Surrogate-model predictions

Calculations on F hopping via vacancies in Sc2O3 (Ia-3) (bixbyite, on O's site, paired with a vacancy of O, charge +3) with ML-r2SCAN yield an energy barrier for diffusion (excluding formation) of 1.05 eV. Calculations on a nearest-neighbor pair of interstitial Cl and Ge replacing an Al atom in alpha-Al2O3 (R-3c) with ML-predicted HSE06 yield a binding energy (positive if they attract) (Fermi level at the valence band's top) of -0.72 eV. With estimated HSE06, we obtain for the nearest-neighbour pair of Sn on the W sublattice and Zn occupying one W site in bulk 2H-WS2 (remark: shallow levels aren't counted) a ε(-2/-3) referenced to the valence band edge of 1.19 eV. With ML-HSE06, we obtain for one Na atom in an interstitial position immediately neighbouring a single Si atom replacing In in zinc-blende InP (F-43m) a charge-neutral pair binding energy of -0.4 eV. Calculations on a complex of Ga substituting for La and substitutional Ge on the La sublattice in hexagonal La2O3 with ML-predicted HSE06 yield a binding energy (positive if they attract) (Ga_La(+1) + Ge_La(+1) → Ga_La–Ge_La(+2)) of 0.33 eV. With ML-estimated HSE06, we obtain for the 1NN complex of Te occupying one N site with an extra O atom between lattice sites in alpha-GaN an energy lowering upon pairing, Te_N(+1) + O_i(0) → Te_N–O_i(+1) of 0.22 eV. Calculations on a complex of F at a site normally held by Si and substitutional F on the Si site at nearest-neighbour separation in 4H-SiC with estimated HSE06 (remark: shallow levels aren't counted) yield a transition level below conduction band (+4/+3) of 2.88 eV. Calculations on Se atom at an interstitial site in charge state -2 in bixbyite Y2O3 with surrogate r2SCAN yield a migration barrier of 1.59 eV. Calculations on a complex of O on the N site and an extra, interstitial Ni atom in cubic BN with ML-HSE06 (remark: shallow levels aren't counted) yield a thermodynamic +1/0 level above the valence band of 4.02 eV. With surrogate HSE06, we obtain for the first-neighbour pair formed by the C-on-O substitution and interstitial Cl in bixbyite In2O3 (remark: shallow levels aren't counted) a position of the +5/+3 level above the VBM of 1.76 eV. With estimated HSE06, we obtain for the Br_O-V_Ti complex in rutile TiO2 a stabilization energy of the pair in Br_O(+1) + v_Ti(0) → Br_O–v_Ti(+1) of 1.25 eV. With surrogate HSE06, we obtain for one N atom in place of a host O atom adjacent to the Zn-on-Al substitution in rhombohedral LaAlO3 (remark: shallow levels aren't counted) a ε(+3/+2) referenced to the valence band edge of 0.83 eV.